Task: estimate the ML-r2SCAN result for DyRhSn in P-62m, no. 189.
Answer: transverse sound speed 2.02 km/s

Task: estimate the ML-r2SCAN result for Ag3BiSb2O6 in P-1, no. 2.
Answer: transverse sound speed 1.46 km/s

Q: What does ML-r²SCAN+rVV10 give for C14H8ClCuN5S4 in Cc, no. 9?
A: The transverse sound speed is 1.70 km/s.

Task: estimate the ML-r2SCAN result for Zr4Al18Zn15Pd13Pt2 in P-4m2, no. 115.
Answer: transverse sound speed 2.70 km/s

Task: estimate the ML-r²SCAN+rVV10 result for C20H28N4NiF14 in P-1.
Answer: transverse sound speed 1.95 km/s

Task: estimate the ML-r²SCAN+U result for Ga4OF11 in P1, no. 1.
Answer: transverse sound speed 2.95 km/s

Q: What does ML-r2SCAN give for LaAuPd2In in I-4m2, no. 119?
A: The transverse sound speed is 1.32 km/s.

Task: estimate the ML-r2SCAN result for NdZr5C5 in C2/m, no. 12.
Answer: transverse sound speed 4.31 km/s

Q: What does ML-r2SCAN give for Si2Sb2Te5Ir2 in Pnnm, no. 58?
A: The transverse sound speed is 2.44 km/s.

Task: estimate the ML-r2SCAN result for YbY2HfSe6 in R3, no. 146.
Answer: transverse sound speed 1.96 km/s

Q: What does ML-r2SCAN give for ScMnAl in Amm2, no. 38?
A: The transverse sound speed is 4.08 km/s.

Q: What does ML-r2SCAN give for Ca2P in R-3m, no. 166?
A: The transverse sound speed is 2.82 km/s.